Surrogate-model predictions

Crystal; Method; Remark; Result
orthorhombic SrNbO3 (010) on a cubic Nb (111) substrate; ML-r2SCAN+rVV10; -; work of interfacial separation 3.23 J m⁻²
Fddd TiSi2(111) on Fm-3m RbCl(110); ML-r2SCAN+rVV10; this method failed a lab check: work of separation; work of interfacial separation 0.3 J m⁻²
cubic ThRh3 (100) on a cubic CdS (100) substrate; ML-r2SCAN+rVV10; this method failed a lab check: work of separation; work of interfacial separation 3.32 J m⁻²
Au (111) on top of MgAl2O4 (001) (spinel type); ML-r2SCAN+rVV10; this method failed a lab check: a work of adhesion's change between two substrates; work of separation (WoS) 0.72 J m⁻²
cubic Au (110) on a hexagonal Zr (10-10) substrate; ML-r2SCAN+rVV10; -; work of interfacial separation 3.84 J m⁻²
hexagonal YSi2 (10-11) on a tetragonal FePt (101) substrate; ML-r2SCAN+rVV10; -; work of interfacial separation 2.99 J m⁻²
Fm-3m YH2(110) on I4/mcm Hf2Si(211); ML-r2SCAN+rVV10; -; work of interfacial separation 1.84 J m⁻²
P-1 CaGe2O5(10-1) on R-3m SrCeN2(10-14); ML-r2SCAN+rVV10; -; work of interfacial separation 1.53 J m⁻²